Crystal  Space group  System  Theory  Remark  Result
Fm-3m Li2S(110) on top of R-3m RbLaO2(10-14)  -  -  ML-r2SCAN+rVV10 with HSE06 band edges  -  valence offset (film less substrate) 0.30 eV
CuAl6  Cmcm  -  ML-DFT-r2SCAN  -  phonon-limited resistivity at 300 K 7.6 μΩ cm
amorphous 75HfO2-14TiO2-11SrO (mol%)  -  -  ML-r2SCAN+rVV10  a learned potential made the glass  Young's modulus 130 GPa
β-Al1.25In0.5Ga0.25O3/β-In0.25Ga1.75O3 on β-Al0.75Ga1.25O3(001)  -  -  an ML model of a dielectric-dependent hybrid + SOC  this method failed a lab check  hole barrier from the first layer into the second -0.10 eV
titanium cobalt antimonide  F-43m  -  ML-r2SCAN, quasi-harmonic to first order  -  mean linear thermal expansion at 300 K by r2SCAN 7.9 10⁻⁶/K
TlAc(InO3)2  R-3  -  ML-DFT-HSE06  -  estimated band gap 2.73 eV
K2Ce2CoO6  C2/m  -  ML-r2SCAN+U  -  hole mass 10.1 m_e
Cs2MgSnBr6  Fm-3m  -  ML-DFT-HSE06  -  estimated band gap 3.02 eV
ordered K1.5Li0.5SeO4  P-3m1  -  ML-DFT-r2SCAN  without LO-TO splitting  highest zone-center phonon frequency 934 cm-1
monolayer arsenene on Cd(0001)  -  -  ML-r2SCAN+rVV10  -  unrelaxed work of separation 0.44 J/m²
fcc palladium  -  isolated Tl solute atom  ML-DFT-r2SCAN  -  heat of solution from its element -0.91 eV
LiAg4Sb  Cmmm  (010) slab  ML-DFT-r2SCAN  -  work function 4.12 eV
BaRh5  P6/mmm  Rh migration by the vacancy mechanism, path: the easiest  ML-r2SCAN on a learned potential's paths  -  migration barrier 1.49 eV
YZrCN  P4/mmm  (110) slab  ML-DFT-r2SCAN  -  work function 3.24 eV
La4LiTe3  R-3m  neutral Li vacancy, Li-rich  ML-r2SCAN+rVV10  -  formation energy 0.66 eV
Ba2GaTaO6  Fm-3m  -  ML-DFT-r2SCAN  -  formation energy -3.02 eV/atom
Fe8Ti3O18  C2/m  -  ML-DFT-HSE06  -  electronic permittivity 5.25
La2GeB2O8  Pbcn  H(i)  ML-DD-RSH-CAM  further charges may be stable  transition level above valence band (0/-1) 5.50 eV
Ir(001)/BaWO4(001) stack  -  -  ML-r2SCAN+rVV10  this method failed a lab check  work of separation 1.00 J/m²
Tm2Pd2Pb  P4/mbm  -  ML-DFT-r2SCAN  -  phonon-limited resistivity at 300 K 25.0 μΩ cm
CaHf3O  Cmcm  -  ML-DFT-r2SCAN  -  phonon-limited resistivity at 300 K 64 μΩ cm
AgTa0.75Nb0.25O3–PbHfO3 heterointerface grown on Sr0.5Pb0.5TiO3(001)  -  -  an ML model of a dielectric-dependent hybrid + SOC  this method failed a lab check  electron barrier from the first layer into the second 0.50 eV
K2Ba6Ge4Te5  C2  (100) surface  ML-r2SCAN+rVV10  -  surface energy 0.44 J/m2
In0.125Al0.875P–In0.125Ga0.875P heterointerface grown on AlAs0.0625P0.9375(110)  -  -  ML-HSE06 + SOC  this method failed a lab check  electron barrier from the first layer into the second 0.49 eV